Machine-learning estimates for materials that may not exist (not first-principles results):

ML-r2SCAN meta-GGA run on Cd2ZnTe3 (space group Cc) (remark: without LO-TO splitting) finished: highest-frequency Γ mode without LO–TO splitting = 174 cm-1
ML-PBEsol+SOC run on PtSrGe3 (space group I4mm) finished: bulk resistivity at room temperature = 21.6 micro-ohm cm
ML-r2SCAN+rVV10 run on BiYRaSe4 (0 0 1) (space group P2/m) finished: ionisation energy = 3.17 eV
ML-r2SCAN+rVV10 run on AlNa3Cs6Sb4 (space group P63/mmc) (remark: without LO-TO splitting) finished: highest-frequency Γ mode without LO–TO splitting = 320 cm-1
ML-r2SCAN meta-GGA run on W3Y2Si5 (space group P4/nmm) finished: E_form = -0.46 eV per atom
ML-r2SCAN meta-GGA run on Y6MgGe2Se14 (space group P3) finished: static ε_r = 18.4
ML-r2SCAN meta-GGA run on Bi3MnFe3ThO12 (space group R3), at 300 K finished: isotopically pure lattice thermal conductivity = 2.08 W/mK
ML-r2SCAN+rVV10 run on a-Sn0.61Zr0.14Si0.13In0.12O1.94 (remark: a learned potential made the glass) finished: elastic modulus (E) = 118 GPa